Task: estimate the ML-r2SCAN result for amorphous In81Al19 oxynitride with 76% N (remark: a learned potential made the glass).
Answer: εs 18

Q: What does ML-r2SCAN give for amorphous Ni75La25 oxide (remark: a learned potential made the glass)?
A: The εs is 17.

Q: What does ML-r2SCAN give for Bi96C4 glass (2.257 g/cm3) (remark: a learned potential made the glass)?
A: The εs is 28.

Task: estimate the ML-r2SCAN result for amorphous Ge28Sb51Te21 (remark: a learned potential made the glass).
Answer: εs 38